Estimated by a model fitted to DFT

Fm-3m Co(110) on P4/mbm Nb3Si2(110) by ML-estimated r²SCAN+rVV10 -> work of separation 5.13 J/m²
tetragonal CuGaTe2(110) on top of α-B6O(10-11) by ML-estimated r²SCAN+rVV10 -> work of separation 1.68 J/m²
cubic LuMg(110) on top of C15 YRh2(110) by ML-estimated r²SCAN+rVV10 -> work of separation 3.65 J/m²
cubic LaPd3(111) on top of trigonal Co2AlSi2(0001) by ML-estimated r²SCAN+rVV10 -> work of separation 2.95 J/m²
Pm-3m NbIr3(110) on Pmmn CuTe(001) by ML-estimated r²SCAN+rVV10 -> work of separation 2.01 J/m²
cubic Yb(100) on top of β-Ta2N(0001) by ML-estimated r²SCAN+rVV10 -> work of separation 2.64 J/m²
P-6m2 TaN(10-10) on Pm-3m Pd3Sn(111) by ML-estimated r²SCAN+rVV10 -> work of separation 1.59 J/m²
tetragonal Fe2B(101) on top of tetragonal Ta2Si(211) by ML-estimated r²SCAN+rVV10 -> work of separation 4.38 J/m²